Learned estimates of DFT results

Q: What does ML-HSE06 give for Cl substituting for O (Cl_O) in zinc rhodate spinel (remark: further charges may be stable)?
A: The E(0/-) - E_VBM is 2.75 eV.

Task: estimate the ML-HSE06 result for Li on Ca's site in Ca4LaO(BO3)3 (Cm) (remark: further charges may be stable).
Answer: E(0/-) - E_VBM 0.67 eV

Task: estimate the ML-r2SCAN with HSE06 band edges result for Na substituting for Ba (Na_Ba) in baria (No. 225) (remark: further charges may be stable).
Answer: E(0/-) - E_VBM 0.35 eV

Q: What does ML-r2SCAN with HSE06 band edges give for N substituting for Se (N_Se) in Zn8Se7S (No. 216) (remark: further charges may be stable)?
A: The E(0/-) - E_VBM is 0.09 eV.